NaSbO3–Ba0.5Sr0.5TiO3 heterointerface on a (001) Sr0.5Ca0.5TiO3 substrate; an ML model of a dielectric-dependent hybrid + SOC (remark: this method failed a lab check); conduction band offset (Ba0.5Sr0.5TiO3 relative to NaSbO3) 0.93 eV
Si0.81Ta0.11Sr0.08O1.136N0.559 glass; ML-r²SCAN (remark: a learned potential made the glass); E_form -2.24 eV atom⁻¹
MgS (P63mc, #186), sulfur vacancy; ML-DD-RSH-CAM (remark: further charges may be stable); (0/1-) level relative to the valence band maximum 5.33 eV
ordered Mg0.375Cd0.625Te0.25Se0.75 (Pmc21, #26), (1 0 0) facet, from the bulk band edges; ML-r2SCAN+rVV10; ionization energy 5.94 eV
hexagonal SrPd5 (0001) on monoclinic AlGa3N4 (010) [wurtzite (11-20)]; ML-r2SCAN+rVV10 (remark: this method failed a lab check); work of interfacial separation 2.10 J m⁻²
SnS2 (Fd-3m), interstitial H; an ML model of the study of a defect (r2SCAN, against HSE06's band edges) (remark: further charges may be stable); defect formation enthalpy at mid-gap E_F under the growth conditions most favourable to the defect 0.44 eV
Br2H6N2Ni (Pnma, #62); ML-r2SCAN+rVV10 (remark: without LO-TO splitting); highest optical phonon frequency at Γ 3572 cm⁻¹
66.7ZnO-27.5SiO2-5.8Ta2O5 glass (mol%); ML-r2SCAN+rVV10 (remark: a learned potential made the glass); mass density 5.09 g/cm³